Surrogate-model predictions

| Compound | Method | Remark | Result |
|---|---|---|---|
| Pt2B(0001) deposited on tetragonal HfO2(001) | estimated r2SCAN+rVV10 | this method failed a lab check: work of separation | work per unit area to separate the interface into two free surfaces 1.38 J/m2 |
| PdGe(111) deposited on TiSi(001) | estimated r2SCAN+rVV10 | - | work per unit area to separate the interface into two free surfaces 2.79 J/m2 |
| Ibam Ba2ZnAs2(010) on F-43m GaAs(110) | estimated r2SCAN+rVV10 | - | work per unit area to separate the interface into two free surfaces 0.59 J/m2 |
| 1T'-MoTe2(001) deposited on BaMoO4(101) | estimated r2SCAN+rVV10 | this method failed a lab check: work of separation | work per unit area to separate the interface into two free surfaces 0.29 J/m2 |
| Y5Ge3(10-10) deposited on RbH(100) | estimated r2SCAN+rVV10 | this method failed a lab check: work of separation | work per unit area to separate the interface into two free surfaces 0.86 J/m2 |
| Fm-3m Na2Se(110) on R-3c AlF3(10-14) | estimated r2SCAN+rVV10 | - | work per unit area to separate the interface into two free surfaces 0.97 J/m2 |
| Fddd Ag2SO4(011) on Pnma BaH2(100) | estimated r2SCAN+rVV10 | - | work per unit area to separate the interface into two free surfaces 1.56 J/m2 |
| P-43m Cu3VSe4(100) on Pnma NaMgF3(101) | estimated r2SCAN+rVV10 | - | work per unit area to separate the interface into two free surfaces 0.63 J/m2 |
| R-3c Ga2O3(01-12) on P-3m1 La2O3(01-11) | estimated r2SCAN+rVV10 | - | work per unit area to separate the interface into two free surfaces 1.85 J/m2 |
| Ir3Si(101) deposited on Ir(100) | estimated r2SCAN+rVV10 | - | work per unit area to separate the interface into two free surfaces 5.27 J/m2 |
| LuMg(100) deposited on LaCd(100) | estimated r2SCAN+rVV10 | - | work per unit area to separate the interface into two free surfaces 2.07 J/m2 |
| fcc Co(111) deposited on cubic CsPbBr3(100) | estimated r2SCAN+rVV10 | this method failed a lab check: work of separation | work per unit area to separate the interface into two free surfaces 1.09 J/m2 |
| AlF3(01−12) (rhombohedral trifluoride structure)–Ba(110) interface | estimated r2SCAN+rVV10 | this method failed a lab check: a work of adhesion's change between two substrates | reversible work per unit area to separate the interface into two free surfaces 0.92 J/m2 |
| ZrPtGe(001) deposited on AlB2(0001) | estimated r2SCAN+rVV10 | - | work per unit area to separate the interface into two free surfaces 3.6 J/m2 |
| Pd4Se(001) deposited on HfSiS(001) | estimated r2SCAN+rVV10 | - | work per unit area to separate the interface into two free surfaces 1.57 J/m2 |
| tetragonal MoO2(101) deposited on NaNO3(10-11) | estimated r2SCAN+rVV10 | this method failed a lab check: work of separation | work per unit area to separate the interface into two free surfaces 1 J/m2 |
| R-3c Zr3O(10-11) on Pmmn TaNi3(010) | estimated r2SCAN+rVV10 | - | work per unit area to separate the interface into two free surfaces 4.48 J/m2 |
| LaGaO3(001) deposited on CuGaSe2(110) | estimated r2SCAN+rVV10 | - | work per unit area to separate the interface into two free surfaces 1.26 J/m2 |
| TaP(001) deposited on Mo(100) | estimated r2SCAN+rVV10 | - | work per unit area to separate the interface into two free surfaces 4.83 J/m2 |
| Pt2Te3(0001) deposited on HfB2(0001) | estimated r2SCAN+rVV10 | - | work per unit area to separate the interface into two free surfaces 2.41 J/m2 |
| Fm-3m Rh(100) on I41md TaP(103) | estimated r2SCAN+rVV10 | - | work per unit area to separate the interface into two free surfaces 4.55 J/m2 |
| Pm-3m Fe4N(111) on P63/mmc Dy(10-10) | estimated r2SCAN+rVV10 | - | work per unit area to separate the interface into two free surfaces 3.46 J/m2 |
| Ir(111) deposited on Al(100) | estimated r2SCAN+rVV10 | - | work per unit area to separate the interface into two free surfaces 5.71 J/m2 |
| Ta2N(0001) deposited on CuInTe2(001) | estimated r2SCAN+rVV10 | this method failed a lab check: work of separation | work per unit area to separate the interface into two free surfaces 2.61 J/m2 |